Predictions of a model fitted to DFT for materials that may not exist:

Task: estimate the ML-r²SCAN result for CrS2Pt3 in Cmmm, #65.
Answer: plasma frequency 2.63 eV

Task: estimate the ML-r²SCAN result for Sr6Ca3Sc4Ga8Pd17 in R-3m, #166.
Answer: plasma frequency 3.12 eV

Task: estimate the ML-r²SCAN result for FeCuPtZn in I-4m2, #119.
Answer: plasma frequency 5.85 eV

Task: estimate the ML-r²SCAN result for Co3PtCu2 in P-3m1, #164.
Answer: plasma frequency 6.17 eV

Task: estimate the ML model of the bands' velocities (r2SCAN, with PBEsol's spin-orbit correction) result for PaIr3 in Pm-3m, #221.
Answer: plasma energy in r2SCAN 5.40 eV

Q: What does ML-r2SCAN+rVV10 give for Y3PtSe in P21/m, #11?
A: The plasma frequency is 2.18 eV.

Q: What does ML-r²SCAN give for LiSiNi5Ir in Cmmm, #65?
A: The plasma frequency is 3.82 eV.

Q: What does ML-r²SCAN give for TiV2Tc in Pm-3m, #221?
A: The plasma frequency is 5.45 eV.

Task: estimate the ML-r²SCAN result for TaRh5Ga4 in P4/mmm, #123.
Answer: plasma frequency 4.55 eV

Q: What does ML-r²SCAN give for VMn3Al2N2 in P3m1?
A: The plasma frequency is 2.30 eV.

Q: What does ML-r²SCAN give for MgNbRu2 in P4/mmm, #123?
A: The plasma frequency is 5.04 eV.

Task: estimate the ML-r²SCAN result for Y5Zn4Sn in P4/mmm.
Answer: plasma frequency 3.21 eV